Estimated by a model fitted to DFT

Within ML-estimated r2SCAN+rVV10, RbSmO$_2$(0001) [R$\bar{3}$m] deposited on AlN(0001)B [P6$_3$mc] is found to have a work of interfacial separation of 0.9 J m-2.

LaH$_2$(111) [Fm$\bar{3}$m] deposited on Ag$_2$GeS$_3$(100) [Cmc2$_1$] was studied in ML-estimated r2SCAN+rVV10 (remark: this method failed a lab check: work of separation), where its work of interfacial separation equals 1.9 J m-2.